Values estimated by a neural network for materials that may not exist (not calculations).

MnCaF$_4$(11-1) in C2/c, from the bulk band edges | ML-r2SCAN+U | ionization potential 5.83 eV
Sr$_2$SiS$_3$(010) in Cmc2$_1$, from the bulk band edges | ML-r2SCAN meta-GGA | ionization potential 3.56 eV
MgBiLaSiO$_6$(011) in P2$_1$, from the bulk band edges | ML-r2SCAN meta-GGA | ionization potential 5.52 eV
BaCN$_2$(11-20) in R-3m, from the bulk band edges | ML-r2SCAN meta-GGA | ionization potential 4.08 eV
HfZnN$_2$(310) in I-42d, from the bulk band edges | ML-r2SCAN meta-GGA | ionization potential 4.49 eV
Fe$_2$GeO$_5$(10-1) in C2/c, from the bulk band edges | ML-r2SCAN meta-GGA | ionization potential 7.40 eV
ZnTaNbO6 in C2/m, (20-1) surface, from the bulk band edges | ML-HSE06 hybrid DFT | ionization potential 8.63 eV
GaCuTeSe(110) in Pmm2, from the bulk band edges | ML-r2SCAN+rVV10 | ionization potential 4.79 eV
AlScO$_3$(401) in C2/m, from the bulk band edges | ML-HSE06 hybrid DFT | ionization potential 8.05 eV
Ga$_6$In$_2$Cd$_3$Zn$_3$S$_{16}$(010) in P2$_1$, from the bulk band edges | ML-HSE06 hybrid DFT | ionization potential 6.10 eV
CrPtCuO$_4$(001) in P4$_1$22, from the bulk band edges | ML-r2SCAN meta-GGA | ionization potential 4.85 eV
NaInTe2O6 in C2/c, (20-1) surface, from the bulk band edges | ML-HSE06 hybrid DFT | ionization potential 6.77 eV